Predictions of a model fitted to DFT for real and hypothetical materials

compound; theory; remark; electron tunneling barrier [eV]
amorphous Al0.6Y0.4O0.91N0.39 on Ge; ML-r2SCAN with hybrid band edges; "a learned potential made the glass; this method failed a lab check"; 2.23
a-In0.8Ti0.2O1.6–4H-SiC interface; ML-r2SCAN with hybrid band edges; "a learned potential made the glass; this method failed a lab check"; -1.85
a-Be0.8Ti0.2O1.03N0.11–InAlAs2 interface; ML-r2SCAN with hybrid band edges; "a learned potential made the glass; this method failed a lab check"; 1.31
a-Ti0.7Y0.3O1.85–4H-SiC interface; ML-r2SCAN with hybrid band edges; "a learned potential made the glass; this method failed a lab check"; -0.37
a-Hf0.7Nb0.3O1.56N0.39–GaSb interface; ML-r2SCAN with hybrid band edges; "a learned potential made the glass; this method failed a lab check"; 1.09
a-Hf0.6Ta0.4O1.34N0.57–1L-MoSe2 interface; ML-r2SCAN with hybrid band edges; "a learned potential made the glass; this method failed a lab check"; 0.87
a-P0.9Al0.1O1.5–Ge interface; ML-r2SCAN with hybrid band edges; "a learned potential made the glass; this method failed a lab check"; 4.66
amorphous Ta2Ti2O9 on monolayer MoS2; ML-r2SCAN with hybrid band edges; "a learned potential made the glass; this method failed a lab check"; 0.78